Source of all values: a machine-learned model estimating the named method's output, not calculations or measurements. Some random noise has been added.

The table lists the surrogate HSE binding energy (neutral pair from neutral constituents, isolated defects minus complex) for the Tiᵢ–Liᵢ pair in wurtzite aluminum nitride as 0.9 eV.
The surrogate HSE value of the E_bind (positive = bound) for neutral defects for the scandium–iron complex (Sc(i)–Fe(Hf)) in o-HfO2 (No. 29) is 7.7 eV.
Applied to the palladium–sodium complex (Pd$_\text{i}$–Na$_\text{Be}$) in wurtzite BeO, surrogate HSE gives the binding energy (positive if they attract) (between neutral defects) as 7.30 eV.
For F on Te's site next to interstitial Pd in ZnTe (F-43m), the binding energy (positive if they attract) (between neutral defects) expected from surrogate HSE is 0.8 eV.
With exchange and correlation described by surrogate HSE, the binding energy Eb (positive means attraction) for neutral pair from neutral constituents for the complex formed by Co at an interstitial site and a Se dopant on an O site (Co_i–Se_O) in anatase titanium dioxide (I41/amd, #141) is 0.0 eV.
The short answer is that the surrogate HSE binding energy (positive if they attract) (between neutral defects) for the Sb–N complex (Sb_O–N_O) in A-lanthanum oxide is 0.0 eV.
Evaluating the binding energy of the complex (> 0 is attractive) for neutral pair from neutral constituents for a complex of Bi incorporated on the O sublattice and C incorporated on the O sublattice in cuprite Cu$_2$O with surrogate HSE gives 0.4 eV.
Surrogate HSE predicts the binding energy Eb for neutral defects (energy cost of separating the pair) for the B-Zr pair (B_N–Zr_N) in sinoite (disilicon dinitride oxide) to be 1.7 eV.
In surrogate HSE, the binding energy (positive = bound) for neutral defects associated with S on O's site next to interstitial O in rutile TiO2 (P42/mnm) is 0.8 eV.
This section concerns the P_O–O_i pair in rutile tin dioxide (P42/mnm), whose pairing energy (neutral defects, isolated defects minus complex) in surrogate HSE is 2.9 eV.
In surrogate HSE, the binding energy E<sub>b</sub> (positive = bound) for neutral defects associated with the Mn–Cl complex (Mn<sub>Cu</sub>–Cl<sub>i</sub>) in cuprite (Cu<sub>2</sub>O) is 2.42 eV.
Surrogate HSE predicts the binding energy (positive if they attract) (between neutral defects) for F on O's site next to interstitial B in rutile TiO2 (P42/mnm) to be -0.56 eV.
Density functional theory with surrogate HSE puts the association energy (neutral defects, positive means attraction) for the (Hf_C + Mo_C) complex in cubic diamond (carbon) at about 0.20 eV.
With surrogate HSE, the association energy for neutral defects (positive = bound) for the Mn_i–Hf_i pair in cubic boron arsenide is about 1.49 eV.
The table lists the surrogate HSE binding energy (positive if they attract) (between neutral defects) for Pd on Ge's site next to interstitial Cr in alpha-quartz GeO2 (P3121) as about 7.2 eV.
